Estimates, from a fitted model

Table. ML-estimated Young's modulus [GPa].
ZrLu2 is 78
HfCoS is 240
MnSi2 is 290
Y2NiSi2 is 170
Zn3Zr3N is 200
Ti2.7Ni2Sn0.3 is 180
Mn6V7 is 200
Tm4.2Co0.93Ba0.8 is 49
Pr0.25La0.75 (P63/mmc, hexagonal) is 38
Ni2TaSb2Cd is 130
Fe3.64Ge0.36N0.86 (I4/mcm, tetragonal) is 190
Fe2Mo11As3P2 is 270
Nb9.64Co3.36 is 230
Cr2TeMoC2 is 200
Au7Ta6 is 200
Sn3Ce2 is 80
CoBa2GeN6 is 80
La0.29Ho2.71NbO7 is 190
Cd0.92Pd0.08 is 56
Na8TiO6 is 80
Ti0.54Ta0.22V0.24C0.95N0.05 is 480
VNbTiTaZrC5 (Fm-3m, cubic) is 460
Ti0.66Ta0.33V0.01C0.8Si0.2 is 360
Er0.667Yb0.667Lu0.667Si2S0.2O6.8 is 190